ML estimates for known or invented materials (not calculations):

When the (10-13) surface of Al3InBi32Sb8 (P-3m1) is calculated with ML-r2SCAN, the adsorption energy of CH3 by r2SCAN is 0.51 eV.

When amorphous Sb35Ge23Ga18Se24 is calculated with ML-r2SCAN (remark: a learned potential made the glass), the static dielectric constant is 26.4.

We ran ML-r²SCAN+rVV10 on amorphous SiZnGaOx (Si:Zn:Ga = 51:32:17) (remark: a learned potential made the glass) and found that its density is 3.48 g/cm³.

When the (10-1) surface of Na2LaGe3Ir3Ru3 (P21/m) is calculated with ML-r2SCAN, the surface energy is 1.14 J/m2.